Approximate values: calculated results with some random noise added.

This section concerns Ge-doped Cu at 750 K, whose E_seg at the most stable site in approximate DFT-r2SCAN is about -0.30 eV.
At the approximate DFT-r2SCAN level, the E_seg at the most stable site for Tl-doped Cu at 650 K is -1.11 eV.
Our approximate DFT-r2SCAN estimate of the E_seg at the most stable site for Sc-doped Ru at 600 K is -1.29 eV.
For the E_seg at the most stable site for Pt-doped Ni at 550 K, the approximate DFT-r2SCAN value is about -0.8 eV.
The approximate DFT-r2SCAN number for the E_seg at the most stable site of I-doped Au at 900 K is -0.76 eV.
Within approximate DFT-r2SCAN, the E_seg at the most stable site for Cr-doped Ni at 650 K comes to -0.04 eV.
We consider Na in Ru at 800 K, for which the approximate DFT-r2SCAN E_seg at the most stable site is about -1.26 eV.
If you need the E_seg at the most stable site for I-doped Ag at 850 K, approximate DFT-r2SCAN gives -0.8 eV.
Approximate DFT-r2SCAN puts the E_seg at the most stable site for W-doped Al at 500 K at about -0.43 eV.
